Estimates from a network trained on simulations for possibly hypothetical materials (not simulated directly).

| formula | symmetry | case | method | remark | transition level above valence band (+1/0) [eV] |
|---|---|---|---|---|---|
| Sr$_2$MgBiSb | Cmc2$_1$, No. 36 | vanadium on the Sr site | ML-r2SCAN with HSE06 band edges | further charges may be stable | 0.11 |
| Cd$_2$SnSe$_4$ | I$\bar{4}$, No. 82 | Se-on-Cd antisite | ML-r2SCAN+rVV10 with HSE06 band edges | further charges may be stable | 0.53 |
| Sr$_2$CuO$_2$Br | R$\bar{3}$m, No. 166 | Ce on the Sr site | ML-DD-RSH-CAM | further charges may be stable | 4.39 |
| Ag$_2$Sc$_2$NpS$_6$ | C2/m, No. 12 | Zr on the Sc site | ML-HSE06 | further charges may be stable | 1.73 |
| strontium metatantalate | P4$_2$/mnm, No. 136 | native Sr interstitial | ML-r2SCAN with HSE06 band edges | further charges may be stable | 4.22 |
| Ag$_2$FeSiS$_4$ | Pmn2$_1$, No. 31 | Ca on the Fe site | ML-HSE06 | further charges may be stable | 0.57 |
| Ca$_3$HfZr$_2$N$_6$ | C2/m, No. 12 | Al interstitial | ML-r2SCAN with HSE06 band edges | further charges may be stable | 1.45 |
| CaBeTe$_2$ | P$\bar{4}$m2, No. 115 | Te-on-Be antisite | ML-HSE06 | further charges may be stable | 0.50 |
| Na$_2$MgSnS$_4$ | C2, No. 5 | Mg-on-Sn antisite | ML-r2SCAN+rVV10 with HSE06 band edges | further charges may be stable | 0.90 |
| lithium hexafluoroarsenate | R$\bar{3}$, No. 148 | Ag interstitial | ML-r2SCAN with HSE06 band edges | further charges may be stable | 6.43 |
| V$_2$W$_4$O$_{17}$ | C2/m, No. 12 | O-on-vanadium antisite | ML-HSE06 | further charges may be stable | 1.14 |
| CsPaAs$_2$ | R$\bar{3}$m, No. 166 | Mg on the As site | ML-r2SCAN+rVV10 with HSE06 band edges | further charges may be stable | 0.82 |
| Zn$_2$BeO$_3$ | Imm2, No. 44 | H interstitial | ML-r2SCAN with HSE06 band edges | further charges may be stable | 3.45 |
| Y$_3$Au$_3$Bi$_4$ | I$\bar{4}$3d, No. 220 | Ge on the Bi site | ML-HSE06 | further charges may be stable | 0.14 |
| Sr$_2$TaN$_3$ | Pma2, No. 28 | Fe on the Ta site | ML-HSE06 | further charges may be stable | 0.58 |
| C$_{17}$H$_8$F$_3$N$_5$ | P$\bar{1}$, No. 2 | native C interstitial | ML-DD-RSH-CAM | further charges may be stable | 1.92 |